Estimates, from a fitted model

# ML-estimated formation enthalpy [eV/atom]
Mo7Co6: -0.04
ScNi13: -0.15
Li3Tb2Br9 (R-3c): -2.02
LaPd2: -0.85
TaGdTe3O13: -1.91
Rb2NiCl6: -1.44
Ca0.51Er0.1F2.49: -2.62
SrAs6: -0.34
Ir2Be3Nd2O10: -2.49
RbPGeSe5: -0.55
K2PO4: -2.56
EuLi3I6: -1.45
Al2Ga3Ce: -0.46
ordered Rb0.6Na0.4: 0.03
In4SnS7: -0.67
Cu0.8832Ag0.0368Co2.07S4: -0.50
Cd2O6: -0.53
SnK2F6: -2.98
Cu2Bi2S5: -0.32
FeBi2Te4: -0.18
PdRb2I4: -1.10
Ca6SO8: -3.05
Ti6Cs2O13: -3.16
Zn6NdLi3Sb6: -0.43
AlRe: -0.34
InCl3: -1.40
In4C3: 0.56
BaNaN: -0.36
CoBrO: -0.91
PN: -0.02
Y2Pb (Pnma): -0.62
Ti3N1.2513As0.0387: -1.26